Output of a DFT surrogate for materials that may not exist (not simulated directly):

compound	method	remark	n-type barrier height [eV]
β′-TaRu (110)/rhombohedral B (10-11) stack	ML-r²SCAN+rVV10 with HSE06 band edges	this method failed a lab check	1.39